Estimated by a model fitted to DFT

Sc2O3 [Ia-3], Hf migration by the interstitial mechanism, bixbyite, charge +4 by ML-predicted DFT (r2SCAN) -> migration barrier 2.27 eV